ML-DFT-r2SCAN predicts that orthorhombic Pd₆Pt₅Cu [Cmmm] has a plasma energy ħω_p of 5.4 eV.